Surrogate-model predictions

orthorhombic Pd3Te2(010)/TiO2(112) (I4_1/amd) junction / ML-estimated r2SCAN+rVV10 (remark: this method failed a lab check: work of separation) / work of separation 0.75 J/m²
P6/mmm YbSi2(11-20) on Pm-3m LuPd(110) / ML-estimated r2SCAN+rVV10 / work of separation 2.01 J/m²
monoclinic Pt5Se4(001)/cubic SrTiO3(110) junction / ML-estimated r2SCAN+rVV10 (remark: this method failed a lab check: work of separation) / work of separation 0.6 J/m²
cubic Sc3InN(111)/rhombohedral CrBr3(0001) junction / ML-estimated r2SCAN+rVV10 (remark: this method failed a lab check: work of separation) / work of separation 1.44 J/m²
cubic SrMnO3(100)/tetragonal TmOI(001) junction / ML-estimated r2SCAN+rVV10 / work of separation 0.52 J/m²
monoclinic Pt3Si(110)/cubic Fe(100) junction / ML-estimated r2SCAN+rVV10 / work of separation 3.96 J/m²
tetragonal Mo3B2(110)/trigonal SrMg2Bi2(0001) junction / ML-estimated r2SCAN+rVV10 (remark: this method failed a lab check: work of separation) / work of separation 1.93 J/m²
tetragonal W2B(001)/pyrite-type PdAs2(100) junction / ML-estimated r2SCAN+rVV10 / work of separation 3.4 J/m²
1T'-MoTe2(001)/hexagonal TaSi2(0001) junction / ML-estimated r2SCAN+rVV10 / work of separation 1.1 J/m²
Pm-3m TiRu(110) on Fm-3m K2Pt(110) / ML-estimated r2SCAN+rVV10 (remark: this method failed a lab check: work of separation) / work of separation 1.8 J/m²
P4/mbm V3B2(201) on I-42d CuInSe2(110) / ML-estimated r2SCAN+rVV10 (remark: this method failed a lab check: work of separation) / work of separation 2.17 J/m²
orthorhombic ZrPtGe(100)/fcc Co(110) junction / ML-estimated r2SCAN+rVV10 / work of separation 4.33 J/m²